Values estimated by a neural network for possibly hypothetical materials:

Ca2Ti4O9F2 (space group C2/m), at 300 K; ML-DFT-r2SCAN; median τph (heat carriers): 2.97 ps
BaCaMgAlPt4 (space group R-3m); ML-DFT-r2SCAN; ρλ: 19.4 ×10⁻¹⁶ Ω m²
Ho2Hf2O7 (space group Fd-3m); ML-DFT-r2SCAN; density of states effective mass for electrons: 0.56 mₑ
Y2Au3Ga5 (space group Cmc21); ML-DFT-r2SCAN; ε″(633 nm): 26.3
MgMn2Sb2 (space group P-3m1); ML-r²SCAN+rVV10; incompressibility K: 51 GPa
LaP(100)/SrTiO3(110) stack, fit 2; ML-r²SCAN+rVV10 with HSE06 band edges; conduction band lineup (LaP measured from SrTiO3): -0.13 eV
HfZnSi2 (space group Pmm2); ML-DFT-r2SCAN; cell volume per atom: 15.9 A^3/atom
Y2SnS4 (space group Fd-3m); ML-r²SCAN + SOC; SOC-induced conduction-band spin splitting: 0.0 meV